A fitted model's guesses for real and hypothetical materials:

formula, space group, case, theory, remark, transition level above valence band (0/-1) [eV]
Be3Sb2, "P-3m1, no. 164", Li replacing Be, ML-r2SCAN+rVV10 with HSE06 band edges, further charges may be stable, 0.00
RbGe3As3, Pnma, Si on As's site, ML-HSE06, further charges may be stable, 0.12
K3NbSe4, Pnma, interstitial H, ML-DD-RSH-CAM, further charges may be stable, 2.41
Sr2YNbO6, "C2/m, no. 12", Nb-on-Sr antisite, ML-HSE06, further charges may be stable, 4.43
La4Al2O9, "P21/c, no. 14", Mg replacing Al, ML-r2SCAN with HSE06 band edges, further charges may be stable, 1.19
CuIn3P2Te2, "P-4m2, no. 115", C replacing P, ML-DD-RSH-CAM, further charges may be stable, 0.02
Tl3PaTe4, "Cmmm, no. 65", Cu interstitial, ML-DD-RSH-CAM, further charges may be stable, 0.83
Ca5Ge2N6, "C2/c, no. 15", N self-interstitial, ML-HSE06, further charges may be stable, 1.82
NaCdAlS3, Cc, Cd on Al's site, ML-r2SCAN+rVV10 with HSE06 band edges, further charges may be stable, 1.04
BaAgTeF, "P4/nmm, no. 129", Ag-on-Ba antisite, ML-r2SCAN with HSE06 band edges, further charges may be stable, 0.04
RaZnP2O7, "P-1, no. 2", vacancy on the O sublattice, ML-HSE06, further charges may be stable, 5.99
Al6AsP5, "Cm, no. 8", vacancy on the P sublattice, ML-DD-RSH-CAM, further charges may be stable, 1.85
Y3Cu3Sb4, I-43d, C on Sb's site, ML-HSE06, further charges may be stable, 0.08
ZnTiN2, P3m1, N vacancy, ML-DD-RSH-CAM, further charges may be stable, 2.01
CuC3N2H6Sn, P-1, H vacancy, ML-r2SCAN+rVV10 with HSE06 band edges, further charges may be stable, 2.37
CaFe2O4-type BaLa2O4, -, F replacing O, ML-HSE06, further charges may be stable, 4.82
Ge2TeSe, "Pm, no. 6", N replacing Se, ML-HSE06, further charges may be stable, 0.00
HfTiO4, "P2/c, no. 13", Al replacing Ti, ML-r2SCAN with HSE06 band edges, further charges may be stable, 0.97
alpha-Mg2GeO4, -, Ru replacing Mg, ML-r2SCAN with HSE06 band edges, further charges may be stable, 5.17
Ag2CdGeSe2S2, "C2, no. 5", vacancy on the Cd sublattice, ML-r2SCAN with HSE06 band edges, further charges may be stable, 0.23
InAl3P4, "P-43m, no. 215", Mg replacing In, ML-r2SCAN with HSE06 band edges, further charges may be stable, 0.15
SrAl2S4, "Fddd, no. 70", Mg replacing Al, ML-HSE06, further charges may be stable, 0.73
Ag2SiO3, "P212121, no. 19", B replacing Si, ML-HSE06, further charges may be stable, 0.64
Bi7Ta3O18, P1, W on Ta's site, ML-r2SCAN with HSE06 band edges, further charges may be stable, 3.32
Al7BN8, Cm, N on Al's site, ML-HSE06, further charges may be stable, 2.85
CaH2, Pnma, Co on Ca's site, ML-HSE06, further charges may be stable, 2.63
CsSiTe2, "I-42m, no. 121", H interstitial, ML-r2SCAN with HSE06 band edges, further charges may be stable, 1.19
Cu2HgSiSe2S2, Fmm2, Li on Hg's site, ML-r2SCAN with HSE06 band edges, further charges may be stable, 0.04
CaKSbTe3, "P21/m, no. 11", Li replacing Ca, ML-r2SCAN+rVV10 with HSE06 band edges, further charges may be stable, 0.08
BaMg2Bi2, P-3m1, K on Ba's site, ML-DD-RSH-CAM, further charges may be stable, 0.00
Rb2LiAlH6, "R-3m, no. 166", Dy replacing Li, ML-DD-RSH-CAM, further charges may be stable; 4f levels left out, 4.94
MgHg3S4, "P-43m, no. 215", N replacing S, ML-r2SCAN with HSE06 band edges, further charges may be stable, 0.50